monoclinic Li9FeSn2Ru2O14 (C2) was studied in ML-PBE0, where its high-frequency dielectric constant ε_∞ equals 4.20. Within ML-r²SCAN+rVV10 with HSE06 band edges, Fm-3m Ir(111) on F-43m CuI(110) (remark: this method failed a lab check) is found to have an n-type Schottky barrier of 1.53 eV. Within ML-r²SCAN+rVV10, triclinic zinc bismuth antimonide (Zn8Bi3Sb13) (P1) is found to have a predicted electronic band gap of 0.36 eV. the rhombohedral intermetallic Ca2Pt3Cu(01-12) surface (R-3m) was studied in ML-r2SCAN, where its work function φ equals 3.49 eV. Within ML-r²SCAN+rVV10 with HSE06 band edges, monolayer SnSe2 on Cu3Au(111) (remark: this method failed a lab check) is found to have an n-type Schottky barrier of 0.00 eV. Interstitial hydrogen (H_i) in trigonal strontium niobium oxide (Sr4Nb2O9) (P-3c1) was studied in an ML model of the study of a defect (r²SCAN, against HSE06's band edges) (remark: further charges may be stable), where its defect formation energy at mid-gap under the most favorable growth conditions equals 0.57 eV. the Mg3La/a-Al2O3 interface was studied in ML-r2SCAN (remark: a learned potential made the glass), where its work of separation with slabs frozen at the interface geometry equals 2.00 J/m^2. Within ML-r2SCAN, In/Ti site exchange in cubic titanium indium oxide (Ti3InO) (Pm-3m) (charge: 0) is found to have a site-exchange energy for two neighboring atoms of 2.60 eV. TlFeO(CO3) (Pbca) was studied in ML-r²SCAN+U, where its K_0 equals 51.2 GPa. a-Se0.59Ge0.24S0.17 was studied in ML-r²SCAN with HSE06's shift (remark: a learned potential made the glass; this method failed a lab check), where its predicted optical band gap (Tauc) equals 1.87 eV. amorphous hafnium aluminum silicon oxynitride (Al/(Hf+Al+Si) = 0.27, Si/(Hf+Al+Si) = 0.2, N/(N+O) = 0.23) was studied in ML-r2SCAN (remark: a learned potential made the glass), where its static dielectric constant equals 14.5. The (201) surface of HfNb5N5 (C2/m) was studied in ML-PBEsol, where its work function φ equals 3.32 eV. Within ML-r²SCAN+rVV10, monoclinic Sr3Si2P4 (C2/c) is found to have a K_0 of 56 GPa. cubic sodium niobium telluride (Na3NbTe4) (P-43m) was studied in ML-r²SCAN+rVV10, where its K_0 equals 12.0 GPa. the La0.5Y0.5Al0.75In0.25O3–NaTa0.5Sb0.5O3 heterointerface, (001) orientation, at the in-plane lattice constant of SrSnO3 was studied in an ML model of a dielectric-dependent hybrid + spin-orbit coupling (remark: this method failed a lab check), where its valence band discontinuity ΔE_v (positive if higher in La0.5Y0.5Al0.75In0.25O3) equals 0.16 eV. Within an ML model of a learned potential, a-Te0.39As0.26Si0.21Sb0.08O0.06 is found to have a density (d) of 4.58 g/cc. BaSr2PbF8 (I4/mmm) was studied in ML-r2SCAN, where its CBM effective mass equals 1.13 m_0. amorphous As96Sr4 oxide was studied in ML-r2SCAN (remark: a learned potential made the glass), where its predicted bandgap with tail states equals 3.10 eV. Within ML-r2SCAN, orthorhombic intermetallic Ca13MgZn26Cu12 (Amm2) is found to have a shear modulus G of 28.0 GPa. Within ML-r²SCAN+rVV10, P6422 TaSi2(0001) on Pm-3m CsPbCl3(110) (remark: this method failed a lab check) is found to have a work per unit area to separate the interface into two free surfaces of 0.78 J/m^2. amorphous silicon barium yttrium oxynitride (Ba/(Si+Ba+Y) = 0.14, Y/(Si+Ba+Y) = 0.13, N/(N+O) = 0.44) was studied in ML-r²SCAN+rVV10 (remark: a learned potential made the glass), where its formation energy E_f equals -2.28 eV/atom. O-terminated diamond(111) covered by YSn3 was studied in ML-r2SCAN, where its interfacial energy equals -4.07 J/m^2. Within ML-r2SCAN, the (301) face of tetragonal rubidium cadmium rhenium oxide (Rb5CdReO4) (I-4m2) is found to have a work function φ of 1.87 eV. Within ML-r2SCAN, AlN(10-10) covered by SrVO3 is found to have an interfacial energy of -0.33 J/m^2.